Machine-learning estimates, not calculations

m-hafnia, K replacing Hf next to Zr replacing Hf / estimated HSE06 (remark: shallow levels aren't counted) / (+/0) CTL above the VBM: 0.91 eV
corundum (aluminum oxide), C replacing O next to Cu replacing Al / ML-predicted HSE06 (remark: shallow levels aren't counted) / (5+/4+) CTL above the VBM: 0.49 eV
wurtzite aluminum nitride [P63mc, no. 186], O interstitial next to the O interstitial / ML-predicted HSE06 (remark: shallow levels aren't counted) / (2+/+) CTL above the VBM: 0.03 eV
monoclinic zirconium dioxide, Si replacing O next to a native O interstitial / ML-predicted HSE06 (remark: shallow levels aren't counted) / (0/2-) CTL above the VBM: 3.67 eV
HfZrO4 [Pc], Be on Hf's site next to W on Zr's site, an ordered alloy / estimated HSE06 (remark: shallow levels aren't counted) / (4-/5-) CTL above the VBM: 5.31 eV
α-gallium nitride, P replacing N next to W replacing Ga / estimated HSE06 (remark: shallow levels aren't counted) / (+/0) CTL above the VBM: 2.81 eV
α-quartz germania [P3121, no. 152], Ga replacing Ge next to Na replacing Ge / ML-HSE06 (remark: shallow levels aren't counted) / (3-/4-) CTL above the VBM: 4.41 eV
β-gallium(III) oxide, Mg replacing Ga next to Y replacing Ga / ML-predicted HSE06 (remark: shallow levels aren't counted) / (0/-) CTL above the VBM: 0.85 eV
4H-silicon carbide [P63mc, no. 186], native C interstitial next to the Li interstitial / estimated HSE06 (remark: shallow levels aren't counted) / (2+/+) CTL above the VBM: 0.75 eV
quartz (silica) [P3221, no. 154], Br replacing O next to Na replacing Si / ML-estimated HSE06 (remark: shallow levels aren't counted) / (-/2-) CTL above the VBM: 4.13 eV
tetragonal HfSiO4 (hafnium silicate) [I41/amd, no. 141], C replacing Si next to La replacing Hf / surrogate HSE06 (remark: shallow levels aren't counted) / (2+/+) CTL above the VBM: 0.16 eV
cuprite copper(I) oxide, I replacing O next to N replacing O / ML-HSE06 (remark: shallow levels aren't counted) / (+/0) CTL above the VBM: 0.38 eV
2H-MoS2 [P63/mmc], Mn on Mo's site next to Re on Mo's site / ML-estimated HSE06 (remark: shallow levels aren't counted) / (+/0) CTL above the VBM: 0.39 eV
zinc-blende InP [F-43m], Cd on In's site next to Si on P's site / estimated HSE06 (remark: shallow levels aren't counted) / (2+/0) CTL above the VBM: 0.07 eV
cubic indium(III) oxide, C replacing O next to S replacing O / ML-HSE06 (remark: shallow levels aren't counted) / (8+/6+) CTL above the VBM: 0.38 eV
zincblende SiGe [F-43m, no. 216], F replacing Ge next to the O interstitial, modeled as an ordered alloy / surrogate HSE06 (remark: shallow levels aren't counted) / (0/-) CTL above the VBM: 0.79 eV
rutile tin dioxide, N replacing O next to Se replacing O / estimated HSE06 (remark: shallow levels aren't counted) / (0/-) CTL above the VBM: 2.51 eV